Estimates, from a fitted model

For each compound: ML-estimated formation enthalpy [eV atom⁻¹]; ML-estimated characteristic Debye temperature [K]; ML-estimated mean atomic volume [Å^3]; ML-estimated highest phonon frequency [cm⁻¹]
Ti-Pb compound Ti3Pb: -0.23 248 18.4 248
Ir0.67Se1.94S0.06: -0.39 268 19.7 304
TmAg3Sb3 (thulium silver antimonide): -0.31 178 23 181
Co2O6: -0.63 372 11.9 979
Hf5Si3 (hafnium silicide): -0.85 354 18.2 389
KRb3W2O8 (potassium rubidium tungsten oxide): -2.34 197 19.7 937
SH4S3: -0.12 220 16.3 2511
Hf-Ir compound HfIr: -0.98 233 17.2 135
Cs2LaKCl6 (cesium lanthanum potassium chloride): -2.47 160 37 260
P2/c Cd2TeS4: -0.40 200 25 363
PF3 (trifluorophosphine): -2.43 160 17.5 908
Er2Br3 (erbium bromide): -1.78 174 30 211
Nb-Ni compound NbNi2: -0.23 402 13.1 248
Zr-Cu compound ZrCu4: -0.14 328 13.6 272
Ga2SeO2: -1.75 330 16.9 662
CsSe3 (cesium selenide) (P-1): -0.60 128 34 260
Ta-Zn compound TaZn2: -0.15 357 14.8 295
Li3Ga2Sb3 (lithium gallium antimonide): -0.42 252 23 321
Ca2Y3Ti2F21: -4.03 371 14.1 645
Pr-Ni compound Pr5Ni3: -0.26 163 25 164
Pnma Ge0.02Sn0.98S: -0.53 222 24 285
NaMgAsH12Se10: -0.30 182 18.2 1870
Cs2WF6 (cesium tungsten fluoride): -2.92 182 19.5 586
Yb3TaBr2O6: -3.24 299 15.3 690
Co2TiGa0.8P0.2: -0.59 457 12.3 336
Re-Pt compound RePt5: -0.03 278 14.9 190
GaF (gallium(I) fluoride) (P42/ncm): -1.83 264 16.1 356
SnTe2: -0.21 153 31 173
LuGa4: -0.42 257 18.6 235
TbSBr: -2.30 195 28 299
GdRb2AgCl6 (gadolinium rubidium silver chloride): -2.12 170 30 278
Cs2NaNdI6 (cesium sodium neodymium iodide): -1.72 112 46 151